Approximate values from a learned model.

According to ML-DFT (r2SCAN), NaO17Sc11 (R3m, #160) has an effective mass of holes in the c direction of 10 m_0.
According to ML-r2SCAN+rVV10, Y2PdTe3 (Pnma) has an effective mass of holes in the c direction of 1.2 m_0.
According to ML-DFT (r2SCAN), Ag2SeO4 (Pnma) has an effective mass of holes in the c direction of 5 m_0.
At the ML-r2SCAN+rVV10 level, AgBiSrTe3 (P21/m, #11) shows an effective mass of holes in the c direction of 1.7 m_0.
At the ML-r2SCAN+U level, TlCrF4 (C2/c) shows an effective mass of holes in the c direction of 4 m_0.
At the ML-DFT (r2SCAN) level, O2PbS2SrZn2 (P3m1, #156) shows an effective mass of holes in the c direction of 4 m_0.
According to ML-r2SCAN+rVV10, Ba2SrBi2 (Ibam) has an effective mass of holes in the c direction of 0.25 m_0.
According to ML-r2SCAN+rVV10, AlSnS3 (P21/c) has an effective mass of holes in the c direction of 1.1 m_0.
According to ML-DFT (r2SCAN), GeNaO3Rb (Pna21, #33) has an effective mass of holes in the c direction of 9 m_0.
At the ML-r2SCAN+rVV10 level, K2Li2TiSe4 (I-42m) shows an effective mass of holes in the c direction of 1.4 m_0.
At the ML-DFT (r2SCAN) level, Au3F12La (Pmma, #51) shows an effective mass of holes in the c direction of 11 m_0.
At the ML-DFT (r2SCAN) level, Cs2NpO12U3 (R-3m, #166) shows an effective mass of holes in the c direction of 13 m_0.
At the ML-DFT (r2SCAN) level, Sr2VN3 (I4/m) shows an effective mass of holes in the c direction of 1.9 m_0.
At the ML-r2SCAN+U level, B2Ba2NiO12Te2 (R-3, #148) shows an effective mass of holes in the c direction of 13 m_0.
According to ML-DFT (r2SCAN), LuAgOS (R-3m) has an effective mass of holes in the c direction of 3 m_0.
According to ML-r2SCAN+U, CuLa2O6 (P-1, #2) has an effective mass of holes in the c direction of 4 m_0.